Estimates, from a fitted model

# ML-estimated polycrystalline shear modulus [GPa]
CoK2O2: 14
CrGe0.02Si1.98: 160
SrAl2Bi2O7: 32
ordered Ge0.25Si0.75Te: 16
VB1.96Ni0.04: 230
Co1.78MnGa1.22: 72
S7Sm2Zr2: 40
Lu1.99Yb0.01O3: 75
SrPr2Al2O7: 110
Mn0.99Ni0.01: 73
Al2Cr5Si: 100
Al2Er2O7Sr: 110
ordered Ba1.5Ca0.5Na3AlO5: 36
C2V: 160
Cd6Mg2Sm: 28
SrAl0.9Ga0.1Sn: 27